Estimated by a model fitted to DFT

| formula | system | functional | result |
|---|---|---|---|
| monoclinic HfO2 | Se on O's site next to interstitial Li | ML-HSE06 | complex binding energy for total charge +7 -1.02 eV |
| 3C-SiC | C-site In with an adjacent C vacancy with charge -1 | ML-estimated r2SCAN | migration enthalpy 5.27 eV |